{"formula": "C13H11BrO2S", "sg": "P-1, triclinic", "case": "neutral O vacancy, O-rich", "xc": "ML-r2SCAN meta-GGA", "formation energy [eV]": 2.34}
{"formula": "Co2O5As", "sg": "Pnnm, orthorhombic", "case": "neutral O vacancy, O-rich", "xc": "ML-r2SCAN+U", "formation energy [eV]": 1.71}
{"formula": "PbMnSe2", "sg": "Pnma, orthorhombic", "case": "neutral Se vacancy, Se-rich", "xc": "ML-r2SCAN+rVV10", "formation energy [eV]": 2.66}
{"formula": "PbSnO3", "sg": "C2/c", "case": "neutral O vacancy, O-rich", "xc": "ML-r2SCAN meta-GGA", "formation energy [eV]": 3.46}
{"formula": "Zr2SO", "sg": "P-6m2, hexagonal", "case": "neutral Zr vacancy, Zr-rich", "xc": "ML-r2SCAN meta-GGA", "formation energy [eV]": 2.47}
{"formula": "W3MgK4O12", "sg": "P-1, triclinic", "case": "neutral O vacancy, O-rich", "xc": "ML-r2SCAN meta-GGA", "formation energy [eV]": 4.99}
{"formula": "UP2Zn", "sg": "Pnma, orthorhombic", "case": "neutral U vacancy, U-rich", "xc": "ML-r2SCAN meta-GGA", "formation energy [eV]": 4.12}
{"formula": "FeCu6GeSe8", "sg": "F-43m, cubic", "case": "neutral Ge vacancy, Ge-rich", "xc": "ML-r2SCAN meta-GGA", "formation energy [eV]": 2.74}